ML estimates for real and hypothetical materials (not first-principles results).

Formula	Symmetry	System	Theory	Result
PtFe₂Si	F4̄3m, No. 216	(210) surface plane	ML-DFT (r2SCAN)	mean tensile surface stress (τ_11 + τ_22)/2 2.83 N/m
AgPdF₆	P3̄1c, No. 163	-	ML-DFT (r2SCAN)	electron density-of-states effective mass 9.2 m₀
Si₄H₃₂N₂O₂₀P₄Zn	P1̄, No. 2	-	ML-r2SCAN+rVV10 shifted to the HSE06 gap	RI (long-wavelength limit) 1.524
AgPd₄Sr₂Ge₃	P4̄m2, No. 115	-	ML-DFT (r2SCAN)	ρλ product along the best axis 11.6 ×10⁻¹⁶ Ω m²